Estimates for ideal, clean interfaces

Ta<sub>2</sub>Te<sub>3</sub>(20-1) (C2/m) on a V<sub>2</sub>MoO<sub>8</sub>(010) (Cmm2) substrate by ML-estimated r2SCAN+rVV10 (remark: this method failed a lab check: work of separation) -> work of separation 0.36 J/m^2
I4/mmm VNi3(101) on Pm-3m Ti3AlN(100) by ML-estimated r2SCAN+rVV10 -> work of separation 4.39 J/m^2
Pnnm OsP2(010) on I4/m Ga2Te5(100) by ML-estimated r2SCAN+rVV10 -> work of separation 0.96 J/m^2
LiTl(111) (Pm-3m) on a TbZn(100) (Pm-3m) substrate by ML-estimated r2SCAN+rVV10 -> work of separation 2.23 J/m^2
Na(100) (Im-3m) on a SrSi<sub>6</sub>N<sub>8</sub>(100) (Imm2) substrate by ML-estimated r2SCAN+rVV10 (remark: this method failed a lab check: work of separation) -> work of separation 1.46 J/m^2
ErAs(100) (Fm-3m) on a TiAl<sub>3</sub>(001) (I4/mmm) substrate by ML-estimated r2SCAN+rVV10 -> work of separation 1.87 J/m^2
I4/mmm In(001) on P6/mmm YB2(10-10) by ML-estimated r2SCAN+rVV10 -> work of separation 2.42 J/m^2
Co<sub>2</sub>FeAl(110) (Fm-3m) on a CdTe(110) (F-43m) substrate by ML-estimated r2SCAN+rVV10 (remark: this method failed a lab check: work of separation) -> work of separation 1.34 J/m^2